Machine-learning estimates, not calculations

Calculations on Rh(111)/NdCd(111) with ML-estimated r²SCAN+rVV10 yield an interfacial work of separation of 3.8 J m-2. Calculations on Cd(0001) on AlF3(01−12) with ML-estimated r²SCAN+rVV10 (remark: this method failed a lab check: a work of adhesion's change between two substrates) yield an interfacial work of separation of 0.3 J m-2. With ML-estimated r²SCAN+rVV10, we obtain for Al(100)/GaP(110) (remark: this method failed a lab check: work of separation) an interfacial work of separation of 1.2 J m-2. With ML-estimated r²SCAN+rVV10, we obtain for ZrSi2(021)/In4Sn3O12(001) (remark: this method failed a lab check: work of separation) an interfacial work of separation of 2.1 J m-2. With ML-estimated r²SCAN+rVV10, we obtain for ZrH2(101)/LaB6(111) an interfacial work of separation of 1.8 J m-2. Calculations on LiF(100)/Nd2O2Se(01-11) with ML-estimated r²SCAN+rVV10 yield an interfacial work of separation of 0.6 J m-2. With ML-estimated r²SCAN+rVV10, we obtain for TiO(20-1)/Bi3Se4(0001) an interfacial work of separation of 2.3 J m-2. With ML-estimated r²SCAN+rVV10, we obtain for RuO2(101)/ZrNi3(10-10) an interfacial work of separation of 3.8 J m-2. Calculations on Ba3P2O8(0001)/SiC2N4(111) with ML-estimated r²SCAN+rVV10 yield an interfacial work of separation of 1 J m-2. Calculations on I-42m V3S(110) on Pm-3m PrHg(110) with ML-estimated r²SCAN+rVV10 yield an interfacial work of separation of 2.1 J m-2. With ML-estimated r²SCAN+rVV10, we obtain for Mo3Te4(01-12)/TbZn(110) an interfacial work of separation of 1.8 J m-2. Calculations on Be(0001)/Mo5Ge3(110) with ML-estimated r²SCAN+rVV10 yield an interfacial work of separation of 3.8 J m-2. With ML-estimated r²SCAN+rVV10, we obtain for LaRu2(111)/WS2(0001) (remark: this method failed a lab check: work of separation) an interfacial work of separation of 1.3 J m-2. With ML-estimated r²SCAN+rVV10, we obtain for C2/m Hf2Te(001) on P-3m1 MgCl2(0001) (remark: this method failed a lab check: work of separation) an interfacial work of separation of 0.2 J m-2. Calculations on cubic CdS(100)/InGaAs2(100) [zincblende (110)] with ML-estimated r²SCAN+rVV10 yield an interfacial work of separation of 1 J m-2. Calculations on CaTi2O4(001)/TaB(010) with ML-estimated r²SCAN+rVV10 yield an interfacial work of separation of 3.2 J m-2. With ML-estimated r²SCAN+rVV10, we obtain for Pd3B(001)/Cu2ZnSnSe4(100) (remark: this method failed a lab check: work of separation) an interfacial work of separation of 1.6 J m-2. With ML-estimated r²SCAN+rVV10, we obtain for LiTa3O8(110)/InTaO4(010) an interfacial work of separation of 0.8 J m-2. Calculations on Pbcn CaNb2O6(100) on Immm CsS(011) with ML-estimated r²SCAN+rVV10 yield an interfacial work of separation of 0.9 J m-2. With ML-estimated r²SCAN+rVV10, we obtain for tetragonal MoO2(001)/Cs2TeBr6(100) (remark: this method failed a lab check: work of separation) an interfacial work of separation of 0.4 J m-2. With ML-estimated r²SCAN+rVV10, we obtain for Im-3m Ta(110) on P42/mnm RuO2(100) an interfacial work of separation of 5.4 J m-2. Calculations on β-Co(100)/Ca4As2O(103) with ML-estimated r²SCAN+rVV10 (remark: this method failed a lab check: work of separation) yield an interfacial work of separation of 2.2 J m-2. Calculations on CuPd(110) on SrHfO3(001) with ML-estimated r²SCAN+rVV10 (remark: this method failed a lab check: a work of adhesion's change between two substrates) yield an interfacial work of separation of 1.3 J m-2. Calculations on Pm-3m SrTl(111) on I4/mcm TiSb2(112) with ML-estimated r²SCAN+rVV10 yield an interfacial work of separation of 1.5 J m-2.